A fitted model's guesses for known or invented materials (not simulated directly)

When hexagonal Sm(0001) deposited on cubic CaS(100) is calculated with ML-r2SCAN+rVV10 with HSE06 band edges (remark: this method failed a lab check; 4f levels left out), the n-type SBH is 0.3 eV.

We ran ML-HSE06 on V on Cu's site in CuGa2AsTe2 (space group I-4m2) (remark: further charges may be stable) and found that its charge-state transition level (+/0) referenced to the VBM is 0.8 eV.

When the Sr impurity in Pt at T = 550 K is calculated with ML-r²SCAN, the GB segregation free energy is -1.5 eV.

When a Mo₂B/AlN(0001̄) Schottky junction is calculated with ML-r2SCAN with HSE06 band edges (remark: this method failed a lab check), the n-type SBH is 2.3 eV.

We ran ML-r²SCAN on the (110) surface of TeO2 (space group Fdd2) and found that its surface energy σ is 0.4 J m-2.

We ran ML-r2SCAN+rVV10 with HSE06 band edges on Fm-3m Li2Te(111) on Fm-3m LiF(100) and found that its VBM of the film relative to the substrate is 5.6 eV.

We ran ML-r²SCAN on a dilute Si impurity in fcc Ru and found that its solution energy relative to the elemental solute is -0.7 eV.

We ran ML-r²SCAN on the (201) surface of Rh2ZnGa3 (space group P4/nmm) and found that its E_vac − E_F is 4.5 eV.

When Nb4N5 on InAs(001) is calculated with ML-r2SCAN with HSE06 band edges (remark: this method failed a lab check), the n-type SBH is -0.3 eV.

We ran ML-HSE06 on Cd₂Zn₂PTe₂I (space group Pc, no. 7) and found that its predicted E_gap is 2.0 eV.

We ran ML-r²SCAN on Ba₂AgGe (space group P2₁/m, no. 11) and found that its formation energy per atom is -0.4 eV atom⁻¹.

We ran ML-r²SCAN on Ti–Fe–Al glass (61 at.% Ti, 25 at.% Fe and 14 at.% Al) (remark: a learned potential made the glass) and found that its formation energy is 0.0 eV atom⁻¹.

When CaMg₁₆Hg₁₅Te₃₂ (space group I4̄2m, no. 121) is calculated with ML-HSEsol, the predicted E_gap is 1.5 eV.

When a native Te interstitial (Teᵢ) in Ge₄TeS₃ (space group P1̄, no. 2) (under the most favorable growth conditions for the defect) is calculated with ML-r2SCAN+rVV10 with HSE06 band edges (remark: further charges may be stable), the energy of defect formation with the Fermi level at the gap centre is 2.2 eV.

When BaNbAsO₆ (space group P312, no. 149) is calculated with ML-r2SCANh, the high-frequency relative permittivity is 3.6.

We ran ML-HSE06 on YPaC₂ (space group R3̄m, no. 166) and found that its formation energy per atom is -0.5 eV atom⁻¹.